Estimates for ideal, clean interfaces

## Pm-3n Cr3Si(110) on Pm-3m Cu3Au(100)
ML-estimated r2SCAN+rVV10 results
ideal work of separation: 4.19 J/m^2

## double perovskite Ca$_3$WO$_6$(010)/cubic Rb$_2$Se(110)
ML-estimated r2SCAN+rVV10 results
ideal work of separation: 1.14 J/m^2

## rhombohedral NaTmS$_2$(10$\bar{1}$4)/cubic PbTiO$_3$(110)
ML-estimated r2SCAN+rVV10 results
ideal work of separation: 1.02 J/m^2

## P4/mmm CoPt(001) on P63/mmc Pm(0001)
ML-estimated r2SCAN+rVV10 results
ideal work of separation: 4.35 J/m^2

## tetragonal TiAl(001)/stannite Ag$_2$ZnSnS$_4$(001)
ML-estimated r2SCAN+rVV10 results
remark: this method failed a lab check: work of separation
ideal work of separation: 3.51 J/m^2

## cubic Fe(110)/cubic VH$_2$(110)
ML-estimated r2SCAN+rVV10 results
ideal work of separation: 4.02 J/m^2

## Pbcn Mo2C(010) on Fm-3m Ag(110)
ML-estimated r2SCAN+rVV10 results
ideal work of separation: 2.57 J/m^2

## Im-3m Ta(110) on Fm-3m Yb(100)
ML-estimated r2SCAN+rVV10 results
ideal work of separation: 2.35 J/m^2

## Cmce P(010) on I41/amd HfSiO4(101)
ML-estimated r2SCAN+rVV10 results
ideal work of separation: 0.57 J/m^2

## hexagonal PdTe(10$\bar{1}$0)/rhombohedral PdCoO$_2$(01$\bar{1}$2)
ML-estimated r2SCAN+rVV10 results
ideal work of separation: 0.96 J/m^2

## Ru(0001) on Ti-ended Ti2SC(0001) (211 MAX structure)
ML-estimated r2SCAN+rVV10 results
remark: this method has passed no lab check, and failed one on pairs that react
ideal work of separation: 5.33 J/m^2

## ZnF$_2$(110)/Ta(110) interface
ML-estimated r2SCAN+rVV10 results
remark: this method failed a lab check: a work of adhesion's change between two substrates
ideal work of separation: 1.44 J/m^2

## hexagonal ZrB$_2$(0001)/WC-type ZrTe(10$\bar{1}$1)
ML-estimated r2SCAN+rVV10 results
ideal work of separation: 3.82 J/m^2

## hexagonal NiSb(10$\bar{1}$0)/orthorhombic LaRh(010)
ML-estimated r2SCAN+rVV10 results
ideal work of separation: 2.1 J/m^2

## Nb$_2$C(0001)/In(101) interface
ML-estimated r2SCAN+rVV10 results
remark: this method has passed no lab check, and failed one on pairs that react
ideal work of separation: 3.27 J/m^2

## Fm-3m ZrC(100) on P3221 SiO2(01-11)
ML-estimated r2SCAN+rVV10 results
remark: this method failed a lab check: work of separation
ideal work of separation: 1.86 J/m^2

## rhombohedral GaF$_3$(0001)/SiO$_2$(101) [P4$_1$2$_1$2]
ML-estimated r2SCAN+rVV10 results
ideal work of separation: 2.63 J/m^2

## tetragonal CuAlS$_2$(110)/cubic InP(110)
ML-estimated r2SCAN+rVV10 results
ideal work of separation: 0.48 J/m^2

## P63/mmc TaS2(0001) on Pnma IrSi(101)
ML-estimated r2SCAN+rVV10 results
ideal work of separation: 1.14 J/m^2

## Pm-3m ThTe(100) on R-3m Bi2Te2Se(0001)
ML-estimated r2SCAN+rVV10 results
remark: this method failed a lab check: work of separation
ideal work of separation: 2.77 J/m^2

## cubic ZrC(100)/orthorhombic PbBr$_2$(001)
ML-estimated r2SCAN+rVV10 results
remark: this method failed a lab check: work of separation
ideal work of separation: 0.54 J/m^2

## fcc Al(100)/tetragonal CuGaSe$_2$(110)
ML-estimated r2SCAN+rVV10 results
remark: this method failed a lab check: work of separation
ideal work of separation: 0.93 J/m^2

## Fm-3m Rb2TeCl6(100) on R-3m BaSiF6(10-10)
ML-estimated r2SCAN+rVV10 results
ideal work of separation: 0.44 J/m^2

## fcc Pt(100)/tetragonal LiOH(001)
ML-estimated r2SCAN+rVV10 results
remark: this method failed a lab check: work of separation
ideal work of separation: 0.45 J/m^2

## A15 Cr$_3$Si(100)/cubic LaTe(100)
ML-estimated r2SCAN+rVV10 results
ideal work of separation: 2.45 J/m^2

## antifluorite Ir$_2$P(111)/TiSi$_2$(021) [Cmcm]
ML-estimated r2SCAN+rVV10 results
ideal work of separation: 3.63 J/m^2

## P6/mmm YCo5(11-21) on P6322 Ni3N(10-11)
ML-estimated r2SCAN+rVV10 results
ideal work of separation: 4.06 J/m^2

## tetragonal HfH$_2$(101)/grossite CaAl$_4$O$_7$(100)
ML-estimated r2SCAN+rVV10 results
remark: this method failed a lab check: work of separation
ideal work of separation: 0.94 J/m^2

## Pnnm Ti2Se(010) on P63/mmc Hf(10-10)
ML-estimated r2SCAN+rVV10 results
ideal work of separation: 3.23 J/m^2

## V(110) on TaB(111) (CrB structure)
ML-estimated r2SCAN+rVV10 results
remark: this method has passed no lab check, and failed one on pairs that react
ideal work of separation: 5.21 J/m^2

## cubic Ba$_3$SnO(110)/C15 NdPt$_2$(110)
ML-estimated r2SCAN+rVV10 results
ideal work of separation: 1.78 J/m^2

## VC(110)/Al(111) interface
ML-estimated r2SCAN+rVV10 results
remark: this method has passed no lab check, and failed one on pairs that react
ideal work of separation: 3.64 J/m^2